Task: estimate the ML-r²SCAN result for the amorphous SiO2/HfO2 interface modified by an oxide layer of 50 at.% Ho and 50 at.% Ta on a cation basis (remark: a learned potential made the glass; this method failed a lab check; the HfO2 is largely crystalline).
Answer: threshold-voltage change (ΔVTH) -0.15 V

Q: What does ML-r²SCAN give for tetragonal MgBeSe2 (#115)?
A: The hole effective mass is 0.8 mₑ.